Machine-learning estimates, not calculations

[estimated HSE06] theta-Al2O3, Hf on Al's site next to interstitial Cr (remark: shallow levels aren't counted): +3/+2 level relative to the VBM = 1.95 eV